Machine-learning estimates, not calculations

| Formula | Symmetry | System | Theory | Remark | Result |
|---|---|---|---|---|---|
| hexagonal BN | - | fluorine–silicon defect pair (F_N–Si_B) | ML-predicted HSE | shallow levels aren't counted | transition level above valence band (0/-1) 4.07 eV |
| 4H-SiC | - | fluorine–sulfur defect pair (F_C–S_C) | ML-predicted HSE | shallow levels aren't counted | transition level above valence band (+3/+2) 1.85 eV |
| diamond (C) | - | arsenic–fluorine defect pair (As_C–F_C) | ML-predicted HSE | shallow levels aren't counted | transition level above valence band (-1/-2) 5.05 eV |
| hexagonal La2O3 | P-3m1 | Si on O's site next to interstitial H | ML-predicted HSE | shallow levels aren't counted | transition level above valence band (+5/+3) 2.41 eV |
| zinc-blende Si0.5Ge0.5 | - | carbon–oxygen defect pair (C_Ge–O_Si), alloy in an ordered configuration | ML-HSE | shallow levels aren't counted | transition level above valence band (+1/0) 0.37 eV |
| rutile GeO2 | P42/mnm | C on Ge's site next to interstitial K | ML-estimated HSE | shallow levels aren't counted | transition level above valence band (+1/-1) 3.67 eV |
| Si | - | aluminum at a substitutional site next to an interstitial vanadium atom | estimated HSE | shallow levels aren't counted | transition level above valence band (+1/0) 0.88 eV |
| sinoite (Si2N2O) | - | chlorine–titanium defect pair (Cl_O–Ti_Si) | ML-predicted HSE | shallow levels aren't counted | transition level above valence band (-1/-2) 5.84 eV |
| corundum (Al2O3) | - | nitrogen–chromium defect pair (N_O–Cr_i) | surrogate HSE | shallow levels aren't counted | transition level above valence band (+4/+3) 0.27 eV |
| baddeleyite-type HfO2 | - | phosphorus–vacancy defect pair (P_Hf–V_Hf) | surrogate HSE | shallow levels aren't counted | transition level above valence band (-3/-5) 4.96 eV |
| bixbyite In2O3 | Ia-3 | boron–nitrogen defect pair (B_In–N_O) | ML-estimated HSE | shallow levels aren't counted | transition level above valence band (+3/+2) 1.57 eV |
| cubic Y2O3 | - | arsenic–nickel defect pair (As_O–Ni_Y) | surrogate HSE | shallow levels aren't counted | transition level above valence band (+1/0) 2.47 eV |